# Surrogate-model predictions for possibly hypothetical materials (not calculations)

When LiCaBi (No. 139) is calculated with ML-r2SCAN+rVV10, the elastic shear modulus is 28.1 GPa.
When a TiNi2Ga/Ge(111) stack is calculated with ML-r2SCAN with HSE06 band edges (remark: this method failed a lab check), the Schottky barrier Φ_n is 0.44 eV.
When the (110) facet of La7Ni2Ag (No. 127) is calculated with ML-RPBE, the ΔE_ads(CO) at the RPBE level is -2.26 eV.
When Ru3Au(111)/ML PbI2 is calculated with ML-r2SCAN+rVV10, the ideal work of separation (unrelaxed) is 0.43 J/m^2.
When interstitial O (O(i)) in BeAlSiO3N (No. 176) (under the most favorable growth conditions for the defect) is calculated with ML-r2SCAN with HSE06 band edges (remark: further charges may be stable), the formation energy for E_F in the middle of the band gap is 4.46 eV.
When a-Mg61Co28B11 (at.%) is calculated with ML-DFT (r2SCAN) (remark: a learned potential made the glass), the formation energy per atom is 0.09 eV atom⁻¹.
We ran ML-r2SCAN+U and HSE06 on ErFe3(InO3)4 (No. 1) and found that its electronic dielectric constant is 4.69.
We ran ML-r2SCAN with HSE06 band edges on the Ge vacancy (V(Ge)) in Sr6Sn2Ge (No. 146) (under the most favorable growth conditions for the defect) (remark: further charges may be stable) and found that its formation energy for E_F in the middle of the band gap is 0.51 eV.
When Mg3V2Mo2O14 (No. 8) is calculated with ML-DFT (r2SCAN), the α_V/3 at 300 K is 8.4 ppm/K.
We ran an ML model of a learned potential on melt-quenched amorphous Ge4Sb10Se62S24 (at.%) and found that its ρ_mass is 3.90 g cm⁻³.
We ran ML-r2SCAN with HSE06 band edges on a PtAl2/Ge(110) stack (remark: this method failed a lab check) and found that its Schottky barrier Φ_n is 0.65 eV.
We ran ML-DFT (r2SCAN) on Pt5Ge2 (No. 123) and found that its bulk modulus K is 214 GPa.
We ran ML-DFT (r2SCAN) on Pd2AlBi (P4/mmm) and found that its ρ(300 K) is 16.0 uOhm cm.
When AgCr(PO4)2 (P-1) is calculated with ML-hybrid DFT (HSE06), the estimated E_gap is 1.11 eV.
When CuAl2PS2 (No. 119) is calculated with ML-DFT (r2SCAN) (remark: without LO-TO splitting), the maximum zone-center phonon frequency (no LO-TO splitting) is 493 1/cm.
When the (0001) facet of FrAg (No. 166) is calculated with ML-DFT (r2SCAN), the ΔE_ads(NH3) at the r²SCAN level is -0.34 eV.
We ran ML-DFT (r2SCAN) on the neutral Pd vacancy (V(Pd)) in La3PdPt2 (No. 167) (Pd-rich regime) and found that its defect formation enthalpy ΔH_f is 1.84 eV.
When the (100) facet of Na8Pt (No. 139) is calculated with ML-DFT (r2SCAN), the E_surf is 0.25 J/m^2.
We ran ML-r2SCAN with HSE06 band edges on a Ge substitutional on Si (Ge(Si)) in Cu2MgSiS4 (No. 31) (remark: further charges may be stable) and found that its donor level (0/1+) above E_v is 0.01 eV.
When the (113) facet of Ti4CrMnInAl (No. 123) is calculated with ML-DFT (r2SCAN), the work function is 4.26 eV.
We ran ML-r2SCAN+rVV10 on rhombohedral LaCuO3(01-12)/β′-TaRu(101) (remark: this method failed a lab check) and found that its W_sep is 6.33 J/m^2.
When amorphous Si54Zn31Fe15 oxynitride with 63% N is calculated with ML-DFT (r2SCAN) (remark: a learned potential made the glass), the ε(0) is 10.4.
We ran ML-r2SCAN+U on MgGaFeO4 (No. 148) (at 300 kelvin) and found that its lattice thermal conductivity κ_pure of isotopically pure material is 17.7 W m⁻¹ K⁻¹.
When NiSO4 (F-43m) is calculated with ML-hybrid DFT (HSE06), the electronic dielectric constant is 2.16.